{"formula": "interface between Ti3Tc and a-Al2O3", "xc": "ML-DFT-r2SCAN", "remark": "a learned potential made the glass", "work of separation with slabs frozen at the interface geometry [J/m^2]": 3.6}
{"formula": "amorphous Si0.58Al0.27La0.15O1.21N0.38", "xc": "ML-r²SCAN+rVV10", "remark": "a learned potential made the glass", "density (d) [g cm⁻³]": 3.4}
{"formula": "KSb3O4Br2(122) surface", "sg": "Amm2, #38", "xc": "ML-DFT-r2SCAN", "γ_surf [J/m^2]": 0.3}
{"formula": "amorphous SiO2-TiO2-Y2O3-CaO (molar ratio 52.7:25.8:7.5:14)", "xc": "ML-r²SCAN+rVV10", "remark": "a learned potential made the glass", "formation energy per atom (E_form) [eV atom⁻¹]": -3.2}